Pnma SrCO3(001) on Fd-3m MgAl2O4(110) | ML-r²SCAN+rVV10 (remark: this method failed a lab check) | work of separation: 1.19 J/m²